Ca2Sb2O7 (Imma, no. 74), point defect Ce_{Ca}; ML-r2SCAN with HSE06 band edges (remark: further charges may be stable); transition level ε(0/+) measured from the VBM 3.78 eV
BaGaAlTe4 (P4/nbm, no. 125), point defect K_{Ba}; ML-HSE (remark: further charges may be stable); transition level ε(0/+) measured from the VBM 0.01 eV
ZrS3 (Cmcm, no. 63), point defect F_{S}; ML-r2SCAN+rVV10 with HSE06 band edges (remark: further charges may be stable); transition level ε(0/+) measured from the VBM 1.65 eV
TiSnO4 (I41md), Nb on Ti's site; ML-r2SCAN with HSE06 band edges (remark: further charges may be stable); transition level ε(0/+) measured from the VBM 3.04 eV
Ca3SnO (Pm-3m), interstitial H; ML-DD-RSH-CAM (remark: further charges may be stable); transition level ε(0/+) measured from the VBM 0.18 eV
Tb2OS2 (P2_1/c, no. 14), point defect V_{S}; ML-DD-RSH-CAM (remark: further charges may be stable; 4f levels left out); transition level ε(0/+) measured from the VBM 3.03 eV
BaCo2(AsO4)2 (P2_1/c, no. 14), point defect Ba_{Co}; ML-r2SCAN with HSE06 band edges (remark: further charges may be stable); transition level ε(0/+) measured from the VBM 1.16 eV
Ge3O4 (P4_2/mbc, no. 135), point defect Tb_{O}; ML-r2SCAN with HSE06 band edges (remark: further charges may be stable; 4f levels left out); transition level ε(0/+) measured from the VBM 1.58 eV
LaAs2 (Cc), Ge on As's site; ML-r2SCAN with HSE06 band edges (remark: further charges may be stable); transition level ε(0/+) measured from the VBM 0.18 eV
Zn4SiGe3Sb3AsP4 (P2_1/c, no. 14), point defect Nb_{Si}; ML-r2SCAN with HSE06 band edges (remark: further charges may be stable); transition level ε(0/+) measured from the VBM 0.19 eV
BaMg2P2 (P-3m1, no. 164), point defect Tb_{Ba}; ML-r2SCAN+rVV10 with HSE06 band edges (remark: further charges may be stable; 4f levels left out); transition level ε(0/+) measured from the VBM 1.75 eV
HgCd2S3 (I-4m2, no. 119), point defect Cd_{Hg}; ML-HSE (remark: further charges may be stable); transition level ε(0/+) measured from the VBM 0.01 eV
Ag2FeGeS4 (Pmn2_1, no. 31), point defect S_{i}; ML-r2SCAN+rVV10 with HSE06 band edges (remark: further charges may be stable); transition level ε(0/+) measured from the VBM 0.45 eV
Ca4Rh2Si2O11 (C2), Mn on Rh's site; ML-DD-RSH-CAM (remark: further charges may be stable); transition level ε(0/+) measured from the VBM 1.08 eV
CuCrAs2S6 (C2/c, no. 15), point defect As_{Cr}; ML-HSE (remark: further charges may be stable); transition level ε(0/+) measured from the VBM 0.43 eV
BaCO3 (Pnma), O vacancy; ML-HSE (remark: further charges may be stable); transition level ε(0/+) measured from the VBM 2.52 eV
Cu2(Se2O5)(SeO3) (P-1, no. 2), point defect Cl_{O}; ML-HSE (remark: further charges may be stable); transition level ε(0/+) measured from the VBM 1.95 eV
CsSeCN (Pnma), interstitial H; ML-HSE (remark: further charges may be stable); transition level ε(0/+) measured from the VBM 2.18 eV
MgB2C2 (Pbcm), Ge on C's site; ML-r2SCAN with HSE06 band edges (remark: further charges may be stable); transition level ε(0/+) measured from the VBM 0.35 eV
Ca5Sn2Sb6 (Pbam), Sb vacancy; ML-HSE (remark: further charges may be stable); transition level ε(0/+) measured from the VBM 0.37 eV
Sr2CaO3 (P-3m1, no. 164), point defect N_{O}; ML-HSE (remark: further charges may be stable); transition level ε(0/+) measured from the VBM 1.16 eV
NaNb3O8 (Cmcm, no. 63), point defect F_{O}; ML-r2SCAN with HSE06 band edges (remark: further charges may be stable); transition level ε(0/+) measured from the VBM 3.80 eV
Sr2SiO4 (Pna2_1, no. 33), point defect O_{i}; ML-HSE (remark: further charges may be stable); transition level ε(0/+) measured from the VBM 0.88 eV
In7AlP8 (F-43m, no. 216), point defect N_{In}; ML-DD-RSH-CAM (remark: further charges may be stable); transition level ε(0/+) measured from the VBM 0.75 eV
ZnAl2SiAs4 (I-42m, no. 121), point defect V_{As}; ML-DD-RSH-CAM (remark: further charges may be stable); transition level ε(0/+) measured from the VBM 1.03 eV
LiTaOF4 (P4/n, no. 85), point defect V_{F}; ML-r2SCAN with HSE06 band edges (remark: further charges may be stable); transition level ε(0/+) measured from the VBM 5.68 eV
NiZrO3 (R-3c), Nb on Zr's site; ML-DD-RSH-CAM (remark: further charges may be stable); transition level ε(0/+) measured from the VBM 4.05 eV
CdBeSeS (Cc, no. 9), point defect V_{S}; ML-HSE (remark: further charges may be stable); transition level ε(0/+) measured from the VBM 1.35 eV
Na2CuBiO4 (P1, no. 1), point defect H_{i}; ML-r2SCAN with HSE06 band edges (remark: further charges may be stable); transition level ε(0/+) measured from the VBM 1.28 eV
ZrO2 (P4_2/mnm, no. 136), point defect Co_{Zr}; ML-HSE (remark: further charges may be stable); transition level ε(0/+) measured from the VBM 0.57 eV
AgInTeS (Cc, no. 9), point defect Sn_{In}; ML-DD-RSH-CAM (remark: further charges may be stable); transition level ε(0/+) measured from the VBM 1.34 eV
LuSe3 (P21/m), Br on Se's site; ML-r2SCAN+rVV10 with HSE06 band edges (remark: further charges may be stable); transition level ε(0/+) measured from the VBM 0.70 eV